Approximate values from a learned model for real and hypothetical materials:

ML-r²SCAN+rVV10 gives amorphous Sb10Se70Te20 (remark: a learned potential made the glass) a formation energy of 0.05 eV/atom.
ML-r²SCAN+rVV10 predicts that CrCS3 in R-3 (remark: without LO-TO splitting) has a highest Γ-point phonon frequency of 1094 cm⁻¹.
ML-r²SCAN with HSE06 band edges predicts that IrTe2 on GaN(000-1) (remark: this method failed a lab check) has an n-type Schottky barrier height of 2.31 eV.
an ML model of a learned potential gives amorphous Te73As16Si11 a density ρ of 5.18 g/cm^3.